Properties predicted by machine learning

At the ML-r2SCAN meta-GGA level, Mo2P3 (P-6m2) shows a highest phonon frequency of 468 cm-1. At the ML-r2SCAN meta-GGA level, Be2(BO3)(OH) (Pbca) shows a highest phonon frequency of 3685 cm-1. According to ML-r2SCAN meta-GGA, Rb6Sn3As3PH4 (P21/m) has a highest phonon frequency of 1742 cm-1. At the ML-r2SCAN meta-GGA level, ScCuS2 (P21/c) shows a highest phonon frequency of 372 cm-1. At the ML-r2SCAN meta-GGA level, Zr6CoAs2 (P-62m) shows a highest phonon frequency of 252 cm-1. According to ML-r2SCAN meta-GGA, Ca2PtO4 (C2/c) has a highest phonon frequency of 662 cm-1. According to ML-r2SCAN meta-GGA, Sn9Ge3AsS4F21 (R3) has a highest phonon frequency of 599 cm-1. According to ML-r2SCAN meta-GGA, Ca4Ag2BrClO4 (R-3m) has a highest phonon frequency of 574 cm-1. At the ML-r2SCAN meta-GGA level, common salt (NaCl) (P63mc) shows a highest phonon frequency of 263 cm-1. At the ML-r2SCAN meta-GGA level, KSO3Cl (P21/c) shows a highest phonon frequency of 1327 cm-1. At the ML-r2SCAN meta-GGA level, GaIn4Sb5 (Imm2) shows a highest phonon frequency of 205 cm-1. At the ML-r2SCAN+rVV10 level, K2CuSiS4 (Fddd) shows a highest phonon frequency of 559 cm-1. According to ML-r2SCAN meta-GGA, AgCl (P63mc) has a highest phonon frequency of 220 cm-1. According to ML-r2SCAN meta-GGA, Y2PdO4 (Pbca) has a highest phonon frequency of 648 cm-1. According to ML-r2SCAN+rVV10, RaAu2F8 (C2/m) has a highest phonon frequency of 646 cm-1. At the ML-r2SCAN meta-GGA level, YAl2Cu (P63/mmc) shows a highest phonon frequency of 361 cm-1. At the ML-r2SCAN+U level, Al2NiPdO6 (P21/c) shows a highest phonon frequency of 801 cm-1. According to ML-r2SCAN+rVV10, Ba3YInSe6 (R-3c) has a highest phonon frequency of 221 cm-1. According to ML-r2SCAN meta-GGA, BiZn2MnSe4 (P1) has a highest phonon frequency of 238 cm-1. At the ML-r2SCAN meta-GGA level, Zn3ScAlO6 (R3m) shows a highest phonon frequency of 745 cm-1. According to ML-r2SCAN meta-GGA, Ca7Bi2S10 (I212121) has a highest phonon frequency of 319 cm-1. According to ML-r2SCAN meta-GGA, GaZrO4 (C2/m) has a highest phonon frequency of 1004 cm-1. At the ML-r2SCAN+rVV10 level, Be2ZnSe3 (Cc) shows a highest phonon frequency of 554 cm-1. At the ML-r2SCAN meta-GGA level, AgCoPtS4 (Imma) shows a highest phonon frequency of 394 cm-1.